# A fitted model's guesses for real and hypothetical materials

| formula | method | remark | result |
|---|---|---|---|
| P63/mmc V2AlC(0001) on P63mc AlN(10-10) | ML-r²SCAN+rVV10 with HSE06 band edges | this method failed a lab check | Schottky barrier height for electrons 2.51 eV |
| RuAl(110) on TaN-ended TaN(10−11) (tungsten carbide structure) | ML-r²SCAN+rVV10 | this method failed a lab check | W_sep 3.67 J/m² |
| WB(110) covered by Pb(001) | ML-r²SCAN+rVV10 | this method failed a lab check | W_sep 1.39 J/m² |
| InGaAs (In content 56.25%)/GaAsSb (Sb content 56.25%) heterojunction grown on GaAs0.375Sb0.625(110) | ML-HSE06 with spin–orbit coupling | this method failed a lab check | ΔEv (In0.5625Ga0.4375As relative to GaAs0.4375Sb0.5625) -0.40 eV |